## triclinic BaSiTe3 (P-1, No. 2)
ML-HSE06 hybrid DFT results
predicted band gap: 1.5 eV

## triclinic As2BrH9N2O6Se6 (P-1, No. 2)
ML-HSE06 hybrid DFT results
predicted band gap: 2.8 eV